Output of a DFT surrogate for materials that may not exist (not calculations):

When amorphous Si₂₇.₈Al₁₃.₇O₂₃.₄N₃₅.₁ is calculated with ML-r2SCAN with HSE06's shift (remark: a learned potential made the glass; this method failed a lab check), the predicted Tauc gap is 4.98 eV.

When RbBa(NH₂)₃ (C2/c, monoclinic) is calculated with ML-hybrid DFT (HSE06), the predicted band gap is 3.32 eV.